Crystal	Space group	System	Method	Remark	Result
ordered Hf₀.₇₅Ti₀.₂₅S₂	R3̄m	Al(Ti)	ML-r2SCAN+rVV10 with HSE06 band edges	further charges may be stable	charge-state transition level (+1/0) under the CBM 1.27 eV
As2 In3 Mg4	P4̄m2	-	ML-DFT-r2SCAN	-	interband ε_2 at 1.25 eV 25.4